Machine-learning estimates for possibly hypothetical materials:

According to ML-r²SCAN+U, Cu<sub>6</sub>Tc<sub>5</sub>O<sub>16</sub> (space group Pmmn, orthorhombic) has a predicted bandgap energy of 0.51 eV.
At the ML-r²SCAN+U level, CuZnVO<sub>4</sub> (space group R-3, rhombohedral) shows a predicted bandgap energy of 1.54 eV.